cubic holmium monotelluride (100)/bct protactinium (101) junction | ML-r2SCAN+rVV10 | minimum atom–atom distance between film and substrate 3.06 Å